| Formula | Space group | Theory | Shear modulus [GPa] |
|---|---|---|---|
| Mg2InSbN4 | Pmn21 | ML-r2SCAN | 64 |